Estimates, from a fitted model

# ML-estimated band gap [electronvolts]; ML-estimated thermal conductivity k [W/m·K]
Pb2ZnReO6 1.00 1.6
RbBePO4 (rubidium beryllium phosphate) 7.70 3.0
Sb5Pd3S7 1.22 2.1
K3MgC2BrO6 6.02 1.3
RbLuMgTe2.55S0.45 2.16 0.9
CsSmSe2 2.89 1.5
Ga1.42Sb0.58Se0.3 0.66 4.1
LiZnS3B 3.72 3.3
Cs2Cd2PdI6Br4 1.86 0.37
Zn(ClO3)2 6.94 1.6
Cs3Y5Te9O27 3.56 1.3
Cs0.25K0.75Li4C3N3O4 5.09 2.0
Hf2CdI2Br8 3.09 0.56
LiSe2Bi 0.21 0.8
ScBr0.92OF0.08 4.75 4.4
P4/nmm KBeAs 1.60 10
KGdO2 5.28 4.8
P-1 SnSO 2.34 6.3
Ga13Na3S21 3.48 1.9
ZrCoO3 2.91 4.5
Fe1.6Si1.4O4 3.41 3.5
K6HgTe4 1.91 0.70
LaSe0.28S1.72 2.09 1.3
In3Co3Ni3Se7 0.54 1.8
Pd0.9Co0.1PbO2 1.34 2.0
Na2Ca3Ga8P4O26 5.61 2.3
CsVPbO4 3.14 1.1
CuNiP2O7 2.98 3.8
Si2Ni4H2O9 4.25 5.7
Na6Sc2In6Ge3Te21 1.27 0.63
Tl2Al2SeS3 2.54 0.75
BaNi2S3 0.70 1.6